Task: estimate the ML-r2SCAN meta-GGA result for amorphous Ni<sub>84</sub>N<sub>14</sub>Sr<sub>2</sub> (remark: a learned potential made the glass).
Answer: formation energy 0.13 eV/atom

Task: estimate the ML-r2SCAN meta-GGA result for Co<sub>85</sub>B<sub>11</sub>Si<sub>4</sub> glass (remark: a learned potential made the glass).
Answer: formation energy 0.05 eV/atom